Estimated by a model fitted to DFT

formula, symmetry, system, theory, E_bind (> 0 is attractive) for neutral defects [eV]
monoclinic HfO2, P21/c, interstitial N next to interstitial Na, estimated HSE06, 3.52